Predictions of a model fitted to DFT for possibly hypothetical materials (not simulated directly).

ML-r2SCAN+U shifted to the HSE06 gap run on Si2VO6 (P42/mnm) finished: birefringence at 589 nm = 0.109
ML-r2SCAN+rVV10 shifted to the HSE06 gap run on C6H7K2NO9Se (P-1, triclinic) finished: birefringence at 589 nm = 0.36